Estimates for ideal, clean interfaces

- film of PtSi(101) [Pnma] on Ti₆Ge₅(010) [Ibam]: ML-predicted r²SCAN+rVV10 interfacial work of separation 3.16 J/m2
- P63/mcm Mn5Ge3(10-10) on P4/mmm MnIr(110): ML-predicted r²SCAN+rVV10 interfacial work of separation 3.59 J/m2
- CaTiO₃(001)/RuAl(110) interface: ML-predicted r²SCAN+rVV10 (remark: this method failed a lab check: a work of adhesion's change between two substrates) interfacial work of separation 1.48 J/m2
- film of Rh(111) [Fm-3m] on Ti₂Se(010) [Pnnm]: ML-predicted r²SCAN+rVV10 interfacial work of separation 4.34 J/m2
- film of GaN(110) [F-43m] on C(111) [Fd-3m]: ML-predicted r²SCAN+rVV10 interfacial work of separation 4.23 J/m2
- film of SrZn₂As₂(10-11) [P-3m1] on CaSe(100) [Fm-3m]: ML-predicted r²SCAN+rVV10 interfacial work of separation 0.78 J/m2
- film of CaNb₂O₄(010) [Pbcm] on K₃P(10-10) [P6₃/mmc]: ML-predicted r²SCAN+rVV10 interfacial work of separation 0.77 J/m2
- film of TiN(100) [Fm-3m] on LaAsTe(101) [Pnma]: ML-predicted r²SCAN+rVV10 (remark: this method failed a lab check: work of separation) interfacial work of separation 0.72 J/m2
- Cmc21 MoP2(010) on I4/mmm WSi2(001): ML-predicted r²SCAN+rVV10 interfacial work of separation 2.23 J/m2
- Pnma PtGe(001) on R-3m Bi2GeTe4(0001): ML-predicted r²SCAN+rVV10 (remark: this method failed a lab check: work of separation) interfacial work of separation 0.55 J/m2
- film of CdGeAs₂(110) [I-42d] on CaMg₂N₂(10-11) [P-3m1]: ML-predicted r²SCAN+rVV10 interfacial work of separation 0.61 J/m2
- film of Ir(110) [Fm-3m] on Pd₃Sn(100) [Pm-3m]: ML-predicted r²SCAN+rVV10 interfacial work of separation 4.11 J/m2